The following values are all machine-learning estimates of the named functional's results, rather than calculations or measurements. Some random noise has been added.

Evaluating the binding energy (neutral defects, positive means attraction) for Br on F's site next to C on F's site in CaF2 (Fm-3m) with ML-predicted HSE06 gives about 0.8 eV.
Result for a complex of a substitutional H impurity at the Te site and an interstitial Au atom (H_Te–Auᵢ) in cadmium telluride, ML-predicted HSE06 level, Eb (neutral defects, isolated defects minus complex): 1.24 eV.
ML-predicted HSE06 | the N-Pd pair (N_i–Pd_Ga) in monoclinic gallium oxide | pairing energy for neutral pair from neutral constituents (> 0 is attractive) | 1.1 eV
The short answer is that the ML-predicted HSE06 binding energy E_b (positive means attraction) for neutral defects for Crᵢ–As_S in tungstenite (S₂W) (P6₃/mmc, hexagonal) is 1.5 eV.
ML-predicted HSE06 | C on Ga's site next to interstitial Sc in zinc-blende GaAs (F-43m) | binding energy Eb (positive = bound) for neutral pair from neutral constituents | about 1.7 eV
For the E$_b$ (neutral defects, positive = bound) of the B$_{i}$–Pd$_{i}$ complex in CaF$_2$ (Fm-3m), ML-predicted HSE06 yields about 3.4 eV.
The table lists the ML-predicted HSE06 E<sub>b</sub> for neutral defects (isolated defects minus complex) for Si on In's site next to interstitial Cl in zinc-blende InP (F-43m) as 0.4 eV.
For an added Nb atom on top of the layer and N at a site normally held by Se side by side in single-layer WSe₂, we find the ML-predicted HSE06 pair binding strength (energy by which the neutral pair lies below its separate neutral constituents) to be 1.9 eV.
For Re on Mo's site next to interstitial Cl in 2H-MoS2 (P63/mmc), the ML-predicted HSE06 pairing energy (> 0 is attractive) for neutral defects is 0.6 eV.
The short answer is that the ML-predicted HSE06 pair binding strength (energy by which the neutral pair lies below its separate neutral constituents) for an adsorbed Hf atom immediately neighbouring S occupying one Se site in single-layer WSe₂ is 0.2 eV.
Estimated association energy (neutral pair from neutral constituents, positive if bound) for the Ta<sub>Si</sub>–Ru<sub>i</sub> complex in 3C-SiC (F-43m, no. 216) (ML-predicted HSE06): 1.1 eV.
Next is the Zrᵢ–Pt_Ga center in beta-Ga₂O₃ (C2/m), where ML-predicted HSE06 puts the pairing energy for neutral pair from neutral constituents (positive means attraction) at 2.0 eV.
When a Mg–S defect pair (Mg_La–Sᵢ) in rhombohedral perovskite AlLaO₃ is treated with ML-predicted HSE06, the binding energy (neutral defects, energy released on pairing) is 2.69 eV.
For interstitial F next to interstitial Ru in 2H-MoS2 (P63/mmc), the binding energy for neutral pair from neutral constituents (positive if bound) at the ML-predicted HSE06 level of theory is 2.0 eV.
For a Ta–Cu defect pair (Ta_i–Cu_i) in tetragonal HfSiO4 (I4_1/amd, #141), ML-predicted HSE06 gives the association energy (positive = bound) for neutral defects as -0.27 eV.
With ML-predicted HSE06, the E$_{b}$ (positive if bound) for neutral defects for the Sn$_\text{Si}$–V$_\text{Hf}$ center in HfO$_{4}$Si (No. 141) is 2.2 eV.
Note that the ML-predicted HSE06 E_b (positive = bound) for neutral pair from neutral constituents for the (N_C + Hf_Si) complex in 4H-CSi is about 1.52 eV.
